BaMoO4(001) (I41/a) deposited on Si3N4(10-10) (P31c) | ML-r2SCAN+rVV10 with HSE06 band edges | band offset VBM(BaMoO4) − VBM(Si3N4): -2.82 eV
NbCrP in Pnma, No. 62, interchange of one Cr atom and one Nb atom, charge: 0 | ML-r²SCAN | formation energy of a close antisite pair: 1.81 eV